Estimated by a model fitted to DFT

Task: estimate the ML-estimated r2SCAN+rVV10 result for Pnma NiSi(111) grown on Cmce P(010) (remark: this method failed a lab check: work of separation).
Answer: work of separation per unit area 1.66 J/m^2

Task: estimate the ML-estimated r2SCAN+rVV10 result for Pm-3m Ni3Si(111) grown on Pm-3m TiIr3(111).
Answer: work of separation per unit area 4.57 J/m^2

Task: estimate the ML-estimated r2SCAN+rVV10 result for P63/mmc NiSb(0001) grown on R-3m PtTe(0001).
Answer: work of separation per unit area 2.18 J/m^2

Q: What does ML-estimated r2SCAN+rVV10 give for Fm-3m Au(110) grown on P42/ncm AuBr(001) (remark: this method failed a lab check: work of separation)?
A: The work of separation per unit area is 0.5 J/m^2.

Q: What does ML-estimated r2SCAN+rVV10 give for the Ni(111)/Y2Si2O7(111) (thortveitite structure) interface (remark: this method failed a lab check: a work of adhesion's change between two substrates)?
A: The interface separation energy is 1.01 J/m^2.

Task: estimate the ML-estimated r2SCAN+rVV10 result for I4/mmm Pt2Si(112) grown on I4/mmm Ba2ZnN2(001) (remark: this method failed a lab check: work of separation).
Answer: work of separation per unit area 1.34 J/m^2

Q: What does ML-estimated r2SCAN+rVV10 give for P6/mmm VB2(10-12) grown on Cmc21 Sr2Nb2O7(010) (remark: this method failed a lab check: work of separation)?
A: The work of separation per unit area is 1.69 J/m^2.

Task: estimate the ML-estimated r2SCAN+rVV10 result for P4/mmm MnIr(110) on Cmcm CaAg(001).
Answer: work of separation per unit area 2.64 J/m^2

Q: What does ML-estimated r2SCAN+rVV10 give for P4/nmm LaOF(001) grown on P-3m1 SrZn2As2(10-11)?
A: The work of separation per unit area is 0.9 J/m^2.

Q: What does ML-estimated r2SCAN+rVV10 give for P-62m TaN(10-11) on P21/m Ir4Si5(001)?
A: The work of separation per unit area is 3.12 J/m^2.

Task: estimate the ML-estimated r2SCAN+rVV10 result for P6322 Ni3N(0001) grown on I4/mmm Pa(101).
Answer: work of separation per unit area 6.45 J/m^2

Q: What does ML-estimated r2SCAN+rVV10 give for P6/mmm HfB2(0001) on R-3m B6P(0001) (remark: this method failed a lab check: work of separation)?
A: The work of separation per unit area is 6.09 J/m^2.